Machine-learning estimates, not calculations

ML-predicted DFT (r2SCAN) run on polar orthorhombic HfO₂, diffusion of the Lu_Hf-V_Hf complex, 5- charge state finished: migration barrier = 2.93 eV